Estimated by a model fitted to DFT

According to surrogate r²SCAN+rVV10, orthorhombic BaPd(010) on top of hexagonal Pt2Si3(0001) has a work of separation W_sep of 1.67 J/m².
According to surrogate r²SCAN+rVV10, tetragonal Ca4As2O(001) on top of tetragonal Ba2OTe(001) has a work of separation W_sep of 0.38 J/m².